A fitted model's guesses (not first-principles results)

We ran ML-DFT-r2SCAN on Ta4Te3Ru3O22 [P21/c] and found that its bulk modulus is 93 GPa. We ran ML-DFT-r2SCAN on CsNaCeF6 [I4mm] and found that its bulk modulus is 33.6 GPa. When Zn4Ga5Al2 [C2/m] is calculated with ML-DFT-r2SCAN, the bulk modulus is 68 GPa. When Mg2Al11Cu11 [R-3] is calculated with ML-DFT-r2SCAN, the bulk modulus is 113 GPa.